Neural-network predictions for known or invented materials.

SiGe (110) covered by VGe2 by ML-r2SCAN with HSE06 band edges (remark: this method failed a lab check) -> n-type barrier height 0.7 eV
GaN (0001) covered by Zr3In by ML-r2SCAN with HSE06 band edges (remark: this method failed a lab check) -> n-type barrier height 0.9 eV